Surrogate-model predictions

We ran estimated r2SCAN+rVV10 on I-42d CuGaSe2(110) on Cmce BaSiN2(010) and found that its work of interfacial separation is 0.46 J m⁻². We ran estimated r2SCAN+rVV10 on VB$_{2}$ (10$\bar{1}$1) (P6/mmm) grown on Pt$_{2}$Si (101) (I4/mmm) and found that its work of interfacial separation is 2.45 J m⁻². We ran estimated r2SCAN+rVV10 on P6422 TaSi2(0001) on Pm-3m ScAl3(110) and found that its work of interfacial separation is 3.1 J m⁻². We ran estimated r2SCAN+rVV10 on P213 CoSi(100) on Ibam Ba2ZnSb2(010) (remark: this method failed a lab check: work of separation) and found that its work of interfacial separation is 1.15 J m⁻².